Estimates for ideal, clean interfaces

| crystal | method | remark | work of separation [J/m2] |
|---|---|---|---|
| PbSe (100) [Fm-3m] covered by Ti2AlN (0001) [P6_3/mmc] | estimated r²SCAN+rVV10 | this method failed a lab check: work of separation | 3.06 |
| GeF2 (011) [P2_12_12_1] covered by RbLaSe2 (10-14) [R-3m] | estimated r²SCAN+rVV10 | - | 0.59 |
| Imma BaAg2(112) on P42/mnm GeO2(110) | estimated r²SCAN+rVV10 | this method failed a lab check: work of separation | 1.64 |
| RuP2 (010) [Pnnm] covered by Li3PO4 (100) [Pnma] | estimated r²SCAN+rVV10 | - | 0.77 |
| BaO2 (001) [I4/mmm] covered by Ga2O3 (01-12) [R-3c] | estimated r²SCAN+rVV10 | - | 0.71 |
| CsBr (110) [Pm-3m] covered by Cu2O (110) [Pn-3m] | estimated r²SCAN+rVV10 | - | 1.08 |
| MgWO4 (010) [P2/c] covered by IrO2 (100) [P4_2/mnm] | estimated r²SCAN+rVV10 | this method failed a lab check: work of separation | 1.03 |
| C2/m Pt3Si(11-1) on Fd-3m ZrMo2(111) | estimated r²SCAN+rVV10 | - | 5.4 |
| BaZnO2 (01-12) [P3_121] covered by Ga2O3 (100) [C2/m] | estimated r²SCAN+rVV10 | - | 1.41 |
| Im-3m Nb(110) on P4/nmm ThOS(001) | estimated r²SCAN+rVV10 | this method failed a lab check: work of separation | 2.4 |
| Hg3S2Cl2 (100) [I2_13] covered by Cu2HgSiTe4 (001) [I-42m] | estimated r²SCAN+rVV10 | - | 0.53 |
| P-3m1 HfTe2(0001) on Fd-3m YPt2(111) | estimated r²SCAN+rVV10 | - | 1.27 |
| Pm-3m SrHg(111) on F-43m GaP(110) | estimated r²SCAN+rVV10 | this method failed a lab check: work of separation | 1.16 |
| GdAlO3 (001) [Pnma] covered by PtGe2 (110) [Pnnm] | estimated r²SCAN+rVV10 | this method failed a lab check: work of separation | 0.77 |
| F-43m AlSb(110) on Pm-3m KMnF3(100) | estimated r²SCAN+rVV10 | - | 0.92 |
| interface between Au (111) and WO3 (010) | estimated r²SCAN+rVV10 | this method failed a lab check: a work of adhesion's change between two substrates | 0.38 |
| P4/nmm AgLaOS(001) on Fm-3m BaO(100) | estimated r²SCAN+rVV10 | - | 1.51 |
| interface between Li (110) and Al-terminated Nb2AlC (0001) | estimated r²SCAN+rVV10 | this method has passed no lab check, and failed one on pairs that react | 2.07 |
| NaF (100) [Fm-3m] covered by RbTmS2 (10-11) [R-3m] | estimated r²SCAN+rVV10 | - | 0.23 |
| KF (100) [Fm-3m] covered by BaB2Se6 (001) [Cmce] | estimated r²SCAN+rVV10 | - | 0.21 |
| HfB2 (10-11) [P6/mmm] covered by Hf2S (0001) [P6_3/mmc] | estimated r²SCAN+rVV10 | - | 4.34 |
| PrMg (111) [Pm-3m] covered by ThNi2 (0001) [P6/mmm] | estimated r²SCAN+rVV10 | - | 3.09 |
| KZnF3 (110) [Pm-3m] covered by LaOBr (001) [P4/nmm] | estimated r²SCAN+rVV10 | - | 0.63 |
| LaPd3 (111) [Pm-3m] covered by TbTe (100) [Fm-3m] | estimated r²SCAN+rVV10 | - | 1.48 |
| SrNb4O6 (001) [P4/mmm] covered by TiB2 (10-12) [P6/mmm] | estimated r²SCAN+rVV10 | - | 2.64 |
| Pm-3m ZrRh3(111) on P4/nmm ThOS(001) | estimated r²SCAN+rVV10 | this method failed a lab check: work of separation | 2.12 |
| Li(110) on TaC(110) (rock salt structure) | estimated r²SCAN+rVV10 | this method has passed no lab check, and failed one on pairs that react | 2.88 |
| YN (100) [Fm-3m] covered by BaSiF6 (10-10) [R-3m] | estimated r²SCAN+rVV10 | - | 0.46 |
| HfO2 (111) [Fm-3m] covered by PbF4 (001) [I4/mmm] | estimated r²SCAN+rVV10 | - | 0.69 |
| V2AlC (10-10) [P6_3/mmc] covered by Hf (10-10) [P6_3/mmc] | estimated r²SCAN+rVV10 | - | 3.53 |
| V (110) [Im-3m] covered by ScRh3 (100) [Pm-3m] | estimated r²SCAN+rVV10 | - | 6.01 |
| I4/m Ti5Te4(100) on I4/mcm Ni2B(110) | estimated r²SCAN+rVV10 | - | 1.66 |